# A fitted model's guesses (not calculations)

Calculations on Mn3Co8Si5B4Pt3 in Immm with ML-r2SCAN (remark: without LO-TO splitting) yield a highest Γ-point phonon frequency of 691 1/cm. Calculations on Ag2ZnF4 in No. 55 with ML-r2SCAN (remark: without LO-TO splitting) yield a highest Γ-point phonon frequency of 427 1/cm.